# Approximate values from a learned model for materials that may not exist (not simulated directly)

[ML-r2SCAN meta-GGA] Fe4Ga3Hf (space group P4/mmm, no. 123): logarithmic volume derivative of the magnetic moment = 1.01
[ML-r2SCAN meta-GGA] V2MnFeRh2Co2 (space group P-4m2): logarithmic volume derivative of the magnetic moment = 1.02